compound; symmetry; system; theory; remark; result
Cd8Mn4Se2Te11Zn(11-1) surface; Cc; from the bulk band edges; ML-r2SCAN+rVV10; -; ionization energy 5.60 eV
melt-quenched amorphous silicon strontium oxynitride (Si0.92Sr0.08O1.104N0.544); -; -; an ML model of a learned potential; -; density (d) 2.73 g/cm^3
amorphous Ge54Mg32Y14 oxide; -; -; an ML model of a learned potential; -; density (d) 3.82 g/cm^3
CuPd7Sn2Sr2; R3m; -; ML-r2SCAN meta-GGA; -; enthalpy of formation -0.52 eV atom⁻¹
Mg5Pd10Si16; F-43m; -; ML-r2SCAN meta-GGA; without LO-TO splitting; highest optical phonon frequency at Γ 465 cm-1
Hf4Co2In3Ga2; P2/m; (210) surface; ML-RPBE; -; RPBE ΔE_ads(*N) -1.27 eV
melt-quenched amorphous Al0.58Zr0.22Bi0.2O1.61; -; -; ML-r2SCAN meta-GGA; a learned potential made the glass; static dielectric constant 15.4
Co5Fe6Ir(150) surface; Immm; -; ML-r2SCAN meta-GGA; -; r2SCAN-calculated adsorption energy E_ads for CO -1.88 eV
InRh2Te; P21/c; -; ML-r2SCAN+rVV10; -; compression modulus 135 GPa
interface of β-AlIn0.5Ga0.5O3 with β-AlIn0.25Ga0.75O3 grown on β-Al1.25In0.25Ga0.5O3(010); -; -; an ML model of a dielectric-dependent hybrid+SOC; this method failed a lab check; valence band offset E_v(first layer) − E_v(second layer) 0.06 eV
AlN; P63mc; C on N's site; ML-r2SCAN with HSE06 band edges; further charges may be stable; trap level E_t − E_v (+/0) 0.87 eV
Ta(110)/scheelite-type CaWO4(001) interface; -; -; ML-r2SCAN+rVV10; this method failed a lab check; work of separation W_sep 1.93 J/m2